Surrogate-model predictions

When I4/mmm In(101) on P63mc GaN(0001)A is calculated with ML-estimated r2SCAN+rVV10 (remark: this method failed a lab check: work of separation), the work of separation is 2.37 J/m².